All results below come from a machine-learned surrogate that estimates what the named method would give; none is a calculation or measurement. Some random noise has been added.

In this work, the pairing energy (isolated neutral defects minus neutral pair, positive if bound) for one Br atom in place of a host Ge atom directly beside the In_Si substitutional defect in SiGe (F-43m) at the ML-predicted HSE06 level is 1.8 eV.
Estimated separation energy per unit area (after relaxation, impurity kept on the side that minimizes the energy) for Cu(111)/MnP-type NiGe(210) with 8.0e14 F atoms per square centimetre between film and substrate (remark: this method has passed no lab check, and failed one on pairs that react) (ML-predicted r2SCAN+rVV10): about 1.4 J/m².
What does ML-predicted r2SCAN give for the dopant segregation energy (best interface site relative to the semiconductor interior, negative if the interface is preferred) of the F_i defect at the junction of LaGe (relaxed from COD 7222537) and Si(110) (remark: an idealized interface)? -3.05 eV.
If you need the neutral-pair binding energy for one F atom in an interstitial position adjacent to Ba on the B sublattice in BN (P63/mmc), ML-predicted HSE06 gives about 1.54 eV.
For the Al interstitial with a single Au interstitial as its nearest neighbour in Ge (remark: all defects neutral), the pairwise binding energy expected from ML-predicted HSE06 is 1.17 eV.
Here the best-site segregation energy (interface minus semiconductor interior) for the Ir/Si(111) interface with an interstitial Cr atom (remark: an idealized interface) is given by ML-predicted r2SCAN as -1.7 eV.
Turning to the Co(0001)/delafossite-type PtCoO2(01-12) junction incorporating 5.8 atoms of Cr per square nanometre (remark: this method has passed no lab check, and failed one on pairs that react), the ML-predicted r2SCAN+rVV10 relaxed separation work (lower of the values for leaving the impurity on the film or on the substrate) amounts to 2.4 J/m2.
Entry for Ga(010)/rutile-type TiO2(110) with N at a dose of 1.0e15 cm^-2 between film and substrate (remark: this method failed a lab check: a work of adhesion's change between two substrates): ML-predicted r2SCAN+rVV10 work of separation = 0.6 J/m².
The ML-predicted HSE06 data give the defect binding energy (pair and separate parts all uncharged, positive means bound) for the La-on-Mo substitution and one F atom in place of a host S atom in adjacent positions in the monolayer MoS2 lattice as 2.6 eV.
The ML-predicted r2SCAN value of the relaxed work of separation (cost per unit area of detaching the film, with the impurity on the more favourable face) for the Rh(111)/LiTaO3(10-10) (lithium niobate structure) stack with 1.3e15 B atoms per square centimetre between the layers (remark: not checked against measurements) is 1.3 J/m2.
For a defect pair in zinc-blende CdTe with the Mn-on-Cd substitution next to substitutional C on the Cd site (remark: all defects neutral), we find the ML-predicted HSE06 pairwise binding energy to be 0.20 eV.
In this work, the neutral-state binding energy for the nearest-neighbour configuration of Hf at a site normally held by Ge and an interstitial vanadium atom in germanium at the ML-predicted HSE06 level is 1.63 eV.
For a system consisting of an interstitial Zr atom attached to a cluster of four In substituted next to a vacancy in Ge (remark: all defects neutral), the ML-predicted HSE06 incremental interstitial binding energy is 1.61 eV.
For reference, the ML-predicted HSE06 pairing energy (isolated neutral defects minus neutral pair, positive if bound) for a pair of adjacent defects in rock-salt MgO comprising one Sr atom in place of a host Mg atom and one B atom in an interstitial position is 1.3 eV.
Estimated segregation energy (energy change on moving the dopant from inside the semiconductor to its most stable interface site) for an extra H atom between lattice sites at the interface that Si(111) forms with Y2In (remark: an idealized interface) (ML-predicted r2SCAN): about -1.4 eV.
For a system consisting of rock salt-type NaF(001) covered first with F at 13.1 atoms per nm² and then with In(101) (remark: not checked against measurements), the ML-predicted r2SCAN separation energy per unit area (after relaxation, impurity kept on the side that minimizes the energy) is about 0.41 J/m2.
